Learned estimates of DFT results for materials that may not exist (not simulated directly):

NiLu2O6·4H2O (C2/c) / ML-HSE06 / clamped-ion dielectric permittivity ε(∞): 3.1
Na15Co3Os2O17 (P42/m) / ML-r2SCAN+rVV10 / bulk modulus K: 72 GPa
tetragonal BaSe3(100)/orthorhombic Bi2Al4O9(010) heterostructure / ML-r2SCAN+rVV10 with HSE06 band edges / valence band step from Bi2Al4O9 to BaSe3: 1.4 eV
Chevrel-phase Mo3S4, (10-11) face / ML-RPBE / RPBE Ead(CO): -1.0 eV